compound  space group  method  Im ε_inter at ħω = 1 eV
NiPd3O4  Pmmm, orthorhombic  ML-r²SCAN  4.46
Sr2TaRuGe4  P2/m, monoclinic  ML-r²SCAN  23.7
SrPt2SnSb  P2_1/m, monoclinic  ML-r²SCAN  27.5
CaRhIn2  Cmcm, orthorhombic  ML-r²SCAN  28.1